Neural-network predictions for real and hypothetical materials.

ML-RPBE run on MgNi26Pd2Sc8Ga3N8 in Pm, (11-1) surface finished: DFT-RPBE OH adsorption energy = -1.1 eV